## Na<sub>6</sub>Li<sub>2</sub>ScGa<sub>4</sub>B<sub>3</sub>Se<sub>16</sub> (Amm2)
ML-r2SCAN meta-GGA results
static ε<sub>r</sub>: 10

## Ag<sub>2</sub>GeTe<sub>2</sub>S (Imm2), (001)-oriented surface
ML-r2SCAN meta-GGA results
workfunction: 4.9 eV

## glassy Hf<sub>0.72</sub>Al<sub>0.19</sub>Si<sub>0.09</sub>O<sub>0.423</sub>N<sub>0.988</sub>
ML-r2SCAN+rVV10 results
remark: a learned potential made the glass
elastic modulus (E): 174 GPa

## glassy Ge<sub>12</sub>Te<sub>88</sub>
ML-HSE06 hybrid DFT results
remark: a learned potential made the glass
estimated energy gap excluding band tails: 1.2 eV

## TcY on amorphous HfO2
ML-r2SCAN meta-GGA results
remark: a learned potential made the glass
unrelaxed work of separation: 3.3 J/m^2

## TaScMo<sub>2</sub>O<sub>8</sub> (P-3m1), (0001)-oriented surface, from the bulk band edges
ML-r2SCAN meta-GGA results
ionization energy: 6.8 eV

## Ca<sub>2</sub>Zn<sub>3</sub>Sn (Fmmm)
ML-r2SCAN meta-GGA results
mean linear CTE at 300 K: 18 ppm/K

## Na(110) [Im-3m] deposited on MgS(100) [Fm-3m]
ML-r2SCAN+rVV10 results
remark: this method failed a lab check
work of separation per unit area: 0.3 J/m^2